# Neural-network predictions for possibly hypothetical materials

We ran ML-r2SCAN+rVV10 on C12H10BrNSe [P-1] and found that its ρ is 1.91 g/cm^3.
When Sc2PN [Cmcm] is calculated with ML-r2SCAN, the ρ is 3.66 g/cm^3.
We ran ML-r2SCAN+rVV10 on BaCa3ZnTe7 [Pm] and found that its ρ is 5.07 g/cm^3.
When ZrZnBi2 [P4/mmm] is calculated with ML-r2SCAN, the ρ is 9.9 g/cm^3.
We ran ML-r2SCAN on Mg2Ge2Si [C2/c] and found that its ρ is 3.54 g/cm^3.
When Mg4Ga10Ni13Ag [Pmmm] is calculated with ML-r2SCAN, the ρ is 7.51 g/cm^3.
We ran ML-r2SCAN on TaCrBe [Imma] and found that its ρ is 10.8 g/cm^3.
When Ta3NiP5 [P-62c] is calculated with ML-r2SCAN, the ρ is 9.2 g/cm^3.
When Ca2AgZn3Ge4 [P-4m2] is calculated with ML-r2SCAN, the ρ is 5.77 g/cm^3.
When NaAm3Ti2Sb2O14 [C2/m] is calculated with ML-r2SCAN, the ρ is 7.85 g/cm^3.
When Ta2MnSi6 [Immm] is calculated with ML-r2SCAN, the ρ is 7.89 g/cm^3.
When CrMnRhZn [F-43m] is calculated with ML-r2SCAN, the ρ is 8.25 g/cm^3.